At the ML-r2SCAN level, IrPtRaKO<sub>6</sub> [No. 11] shows a formation energy per atom of -1.40 eV per atom.

According to ML-r2SCAN, NaGd2Te3 [Immm] has a compression modulus of 44.4 GPa.

According to ML-r²SCAN+U, Sc<sub>3</sub>LaO<sub>6</sub> [No. 194] (at 300 K) has a lattice thermal conductivity κ<sub>pure</sub> of isotopically pure material of 5.9 W/m-K.

At the ML-r2SCAN level, a dilute solid solution of silver in magnesium (Mg) [No. 191] shows an enthalpy of solution from the pure element of -0.19 eV.

At the ML-r²SCAN+D3 level, amorphous Se31Te69 (remark: a learned potential made the glass) shows a formation energy per atom of 0.10 eV per atom.

At the ML-r²SCAN+rVV10 level, HfFe<sub>2</sub>O<sub>5</sub> [No. 194] shows a predicted bandgap energy of 1.00 eV.

According to ML-r²SCAN+rVV10, glassy Zn<sub>0.72</sub>Sn<sub>0.18</sub>Hf<sub>0.1</sub>O<sub>1.28</sub> (remark: a learned potential made the glass) has an E of 108 GPa.

At the ML-HSE06 level, MoNbInO<sub>7</sub> [No. 11] shows a predicted bandgap energy of 3.62 eV.

At the ML-HSE06 level, BeMgSe<sub>2</sub> [No. 31] shows a predicted bandgap energy of 3.57 eV.

According to ML-r²SCAN and PBEsol+U, Li<sub>2</sub>Cs<sub>2</sub>P<sub>2</sub>Se<sub>6</sub> [No. 12] has an ε<sub>s</sub> of 7.9.

According to ML-r²SCAN+rVV10, Sn<sub>3</sub>Ni<sub>2</sub>CdO<sub>7</sub> [No. 139] has a compression modulus of 131 GPa.

At the ML-r2SCAN level, GaZn<sub>3</sub>Sr [No. 107] shows a G-modulus of 28.8 GPa.